ML-r2SCAN gives largely disordered Pb3Ti on ZrO2, interfacial oxygen 4.5 nm⁻² (remark: a learned potential made the glass) a work of separation with slabs frozen at the interface geometry of 2.96 J m⁻².
ML-r2SCAN+U+rVV10 predicts that Mo2Sn4VF14 [No. 5] has an electron band mass of 1.00 m_0.
ML-HSE06+SOC predicts that the InAs0.125P0.875/Hg0.6875Mg0.3125Se0.8125Te0.1875 heterojunction grown on In0.625Al0.375As(001) (remark: this method failed a lab check) has a conduction band offset (Hg0.6875Mg0.3125Se0.8125Te0.1875 relative to InAs0.125P0.875) of -0.57 eV.
ML-r2SCAN+rVV10 gives the In(001) [I4/mmm]/Ag(111) [Fm-3m] interface (remark: this method failed a lab check) a work of interfacial separation of 1.59 J m⁻².